Task: estimate the ML-r²SCAN result for amorphous (In$_2$O$_3$)$_{0.5}$(GeO$_2$)$_{0.361}$(Al$_2$O$_3$)$_{0.139}$ (remark: a learned potential made the glass).
Answer: static dielectric constant 13

Q: What does ML-r2SCAN+rVV10 give for amorphous Mg$_{16}$Te$_8$S$_{76}$ (at.%) (remark: a learned potential made the glass)?
A: The energy of formation ΔE$_f$ is -0.3 eV atom⁻¹.

Task: estimate the ML model of a dielectric-dependent hybrid + spin-orbit coupling result for BaTi$_{0.25}$Hf$_{0.75}$O$_3$/BaSnO$_3$, pseudomorphic on LaSc$_{0.25}$In$_{0.75}$O$_3$(001) (remark: this method failed a lab check).
Answer: valence band offset ΔE$_v$ (positive if lower in the second layer) 0.3 eV

Task: estimate the ML-r2SCAN with HSE06 band edges result for an antimony-on-selenium substitution (Sb$_\text{Se}$) in Hg$_4$P$_6$N$_{12}$Se in I$\bar{4}$3m (remark: further charges may be stable).
Answer: charge-state transition level (0/-1) referenced to the VBM 1.3 eV

Task: estimate the ML-r2SCAN with HSE06 band edges result for a magnesium-on-aluminum substitution (Mg$_\text{Al}$) in TiAl$_2$O$_5$ in Cmcm (in the growth limit that most favours this defect) (remark: further charges may be stable).
Answer: midgap formation energy 0.7 eV

Task: estimate the ML-r²SCAN result for the (001) surface of ZrNiN2 in P4/nmm.
Answer: O adsorption energy (r2SCAN) 1.2 eV

Q: What does ML-r2SCAN+U give for the Nb$_2$Mn$_2$O$_7$(010) surface in C2/m (from the bulk band edges)?
A: The E$_{vac}$ − E$_{VBM}$ is 5.9 eV.

Task: estimate the ML model of a learned potential result for amorphous Ti$_{0.53}$Ta$_{0.27}$Si$_{0.2}$O$_{1.423}$N$_{0.474}$.
Answer: volumetric mass density 5.0 g/cm³

Task: estimate the ML-r²SCAN result for Ca dissolved in Al at 450 K.
Answer: segregation free energy at grain boundaries (ΔF$_{seg}$) -1.1 eV

Task: estimate the ML-r2SCAN+rVV10 result for tetragonal GeO$_2$ (100) on a SrCu$_2$O$_2$ (100) substrate (remark: this method failed a lab check).
Answer: work per unit area to separate the interface into two free surfaces 0.7 J m-2

Q: What does ML-r²SCAN give for MgZr2NiB2 in Cmcm?
A: The plasma energy is 3.4 eV.

Task: estimate the ML-GW (G0W0@r2SCAN) result for VYBa$_2$O$_6$ in Cmc2$_1$.
Answer: predicted electronic band gap 5.0 eV

Q: What does ML-r²SCAN give for Au$_6$Pa$_2$Li$_2$S$_3$F$_{24}$ in C2/c?
A: The predicted electronic band gap is 1.9 eV.

Q: What does ML-r²SCAN give for Pd and Sn on each other's sites in Ba$_2$Si$_2$Sn$_6$Mo$_5$Pd in P2/m (charge: 0)?
A: The defect formation energy E$_{form}$ of a closely spaced antisite pair is 1.5 eV.

Task: estimate the ML-r²SCAN result for the NbInCa$_2$S$_6$(010) surface in P2$_1$/c (from the bulk band edges).
Answer: E$_{vac}$ − E$_{VBM}$ 6.4 eV

Task: estimate the ML-r2SCAN+rVV10 result for amorphous Sb$_{31}$Te$_{10}$Se$_{59}$ (at.%) (remark: a learned potential made the glass).
Answer: Young's modulus 20 GPa

Q: What does ML-HSE06 + spin-orbit coupling give for ZnSe/Ga$_{0.8125}$In$_{0.1875}$As, pseudomorphic on InP(001) (remark: this method failed a lab check)?
A: The valence band offset ΔE$_v$ (positive if lower in the second layer) is -0.8 eV.

Task: estimate the ML-r²SCAN result for Ba2MnZrSe5 in Cmc21.
Answer: electronic contribution to the dielectric constant 7.0

Q: What does ML-r2SCAN with HSE06 band edges give for ScCu2Ga on O-terminated diamond(001) (remark: this method failed a lab check)?
A: The φ$_{Bn}$ is 3.6 eV.

Q: What does ML-r²SCAN give for Y$_8$CTe$_4$S$_3$ in R$\bar{3}$m?
A: The plasma energy is 2.4 eV.

Q: What does ML-r2SCAN+rVV10 give for bilayer CrSnSe$_3$ (remark: this method failed a lab check)?
A: The energy per unit area required to separate the layers is 0.33 J m-2.

Task: estimate the ML-r2SCAN with HSE06 band edges result for a magnesium-on-gallium substitution (Mg$_\text{Ga}$) in Ga$_2$O$_3$ in R$\bar{3}$c (in the growth limit that most favours this defect) (remark: further charges may be stable).
Answer: midgap formation energy 0.9 eV

Q: What does ML-r2SCAN with HSE06 band edges give for an antimony-on-tungsten substitution (Sb$_\text{W}$) in W$_2$Li$_2$O$_7$ in P$\bar{1}$ (in the growth limit that most favours this defect) (remark: further charges may be stable)?
A: The midgap formation energy is 1.0 eV.

Task: estimate the ML-r²SCAN result for the Fe$_5$Si$_3$C(10$\bar{1}$1) surface in P6$_3$/mcm.
Answer: WF 4.6 eV

Q: What does ML-r2SCAN+rVV10 give for bilayer Sb$_2$S$_3$ (remark: this method failed a lab check)?
A: The energy per unit area required to separate the layers is 0.29 J m-2.

Q: What does ML-r2SCAN+rVV10 give for amorphous Al$_{0.58}$Si$_{0.33}$Hf$_{0.09}$O$_{0.511}$N$_{0.799}$ (remark: a learned potential made the glass)?
A: The Young's modulus is 195 GPa.

Q: What does ML-r2SCAN+rVV10 give for ScAl$_3$ (100) on an Ag$_2$BaS$_2$ (0001) substrate (remark: this method failed a lab check)?
A: The work per unit area to separate the interface into two free surfaces is 1.4 J m-2.

Q: What does ML-r2SCAN with HSE06's shift give for amorphous Si54Al40Mg6 oxide (remark: a learned potential made the glass; this method failed a lab check)?
A: The predicted Tauc-plot optical bandgap is 6.3 eV.

Q: What does ML-r2SCAN0 give for LuDyF$_6$ in Fm$\bar{3}$m (remark: without LO-TO splitting)?
A: The top zone-centre optical mode is 602 cm^-1.

Q: What does ML-r²SCAN give for the Mo$_2$ScLiO$_8$(10$\bar{1}$) surface in P$\bar{1}$?
A: The E$_{vac}$ − E$_{VBM}$ is 8.2 eV.

Task: estimate the ML-r2SCAN with HSE06 band edges result for Zn on Cd's site in Cu2CdSiTeSe3 in Cm (remark: further charges may be stable).
Answer: charge-state transition level (0/-1) referenced to the VBM 1.6 eV

Q: What does ML-r²SCAN give for a neutral O vacancy in Ra4CaZr2Nb5O20 in Fm-3m (O-rich)?
A: The formation energy E$_f$ is 6.7 eV.